| compound | symmetry | theory | m_h* (ab plane) [m₀] |
|---|---|---|---|
| AgK2Cs3As2 | #166 | ML-r²SCAN+rVV10 | 2.02 |